ML estimates (not calculations).

Zn on Li's site in Li8N2Se (I41md) was studied in ML-DD-RSH-CAM (remark: further charges may be stable), where its (+/0) donor level above the valence band equals 3.25 eV.

Al2Ga (P-62c) was studied in ML-PBEsol, where its ρ(300 K) equals 5.7 μΩ cm.